Surrogate-model predictions

We ran ML-estimated r²SCAN+rVV10 on Fm-3m K2O(110) on Pn-3m SiC2N4(110) and found that its ideal work of separation (W_sep) is 0.87 J/m². When cubic Ti2C (110) deposited on TaN (10-10) [P-6m2] is calculated with ML-estimated r²SCAN+rVV10, the ideal work of separation (W_sep) is 3.17 J/m².